Estimates for ideal, clean interfaces

We ran surrogate r2SCAN+rVV10 on YCu5(11-21) on top of TaGe2(0001) and found that its work of separation is 3.02 J/m².

When VN(001) (rock salt type) covered by CoAl(110) is calculated with surrogate r2SCAN+rVV10 (remark: this method has passed no lab check, and failed one on pairs that react), the work of separation is 1.98 J/m².

We ran surrogate r2SCAN+rVV10 on NiAl(111) on top of NiAs(10-10) and found that its work of separation is 2.56 J/m².

We ran surrogate r2SCAN+rVV10 on K3AuO(110) on top of LiZnN(110) and found that its work of separation is 0.96 J/m².

When P6422 TaSi2(10-10) on P-3m1 Ho2O2Se(0001) is calculated with surrogate r2SCAN+rVV10 (remark: this method failed a lab check: work of separation), the work of separation is 1.71 J/m².

We ran surrogate r2SCAN+rVV10 on Na(111) on top of BaF2(111) (remark: this method failed a lab check: work of separation) and found that its work of separation is 0.36 J/m².

When LaMg3(111) on top of LuS(100) is calculated with surrogate r2SCAN+rVV10, the work of separation is 1.25 J/m².

We ran surrogate r2SCAN+rVV10 on Fe(110) on top of PbSe(111) (remark: this method failed a lab check: work of separation) and found that its work of separation is 0.78 J/m².

We ran surrogate r2SCAN+rVV10 on Er2O2Se(0001) on top of WS2(0001) and found that its work of separation is 0.38 J/m².

When BaPd(010) on top of V2GaC(0001) is calculated with surrogate r2SCAN+rVV10, the work of separation is 1.66 J/m².

When KBr(100) on top of Y2GeO5(10-1) is calculated with surrogate r2SCAN+rVV10, the work of separation is 0.7 J/m².

We ran surrogate r2SCAN+rVV10 on hexagonal MoS2(0001) on top of ZnSnAs2(110) and found that its work of separation is 0.24 J/m².

We ran surrogate r2SCAN+rVV10 on TiC(110) (rock salt type) covered by Fe(110) (remark: this method has passed no lab check, and failed one on pairs that react) and found that its work of separation is 4.68 J/m².

We ran surrogate r2SCAN+rVV10 on Ta-ended Ta2B(001) (CuAl2 type) covered by Ba(110) (remark: this method has passed no lab check, and failed one on pairs that react) and found that its work of separation is 1.91 J/m².

When MoB2(10-14) on top of TlSbTe2(0001) is calculated with surrogate r2SCAN+rVV10 (remark: this method failed a lab check: work of separation), the work of separation is 0.83 J/m².

We ran surrogate r2SCAN+rVV10 on TaRu(101) on top of GaO2H(100) (remark: this method failed a lab check: work of separation) and found that its work of separation is 2.46 J/m².

We ran surrogate r2SCAN+rVV10 on SrHg(100) on top of Zr3Si(100) and found that its work of separation is 2.35 J/m².

When Pnma IrSi(101) on I4/mmm Sr2ZnN2(110) is calculated with surrogate r2SCAN+rVV10 (remark: this method failed a lab check: work of separation), the work of separation is 1.69 J/m².

When P21/m Ta2Se3(10-1) on P4/mmm TiAlN2(001) [rock salt (100)] is calculated with surrogate r2SCAN+rVV10, the work of separation is 1.29 J/m².

When Fe(110) on top of KH(100) is calculated with surrogate r2SCAN+rVV10 (remark: this method failed a lab check: work of separation), the work of separation is 0.38 J/m².

We ran surrogate r2SCAN+rVV10 on Gd2Sn2O7(110) on top of Ca2Nb2O7(110) and found that its work of separation is 2.58 J/m².

When TaO2(110) on top of LaOCl(001) is calculated with surrogate r2SCAN+rVV10 (remark: this method failed a lab check: work of separation), the work of separation is 0.66 J/m².

When HfB12(100) on top of BaSe(100) is calculated with surrogate r2SCAN+rVV10 (remark: this method failed a lab check: work of separation), the work of separation is 0.9 J/m².

We ran surrogate r2SCAN+rVV10 on Fe(100) on top of PdTe(10-10) and found that its work of separation is 2.14 J/m².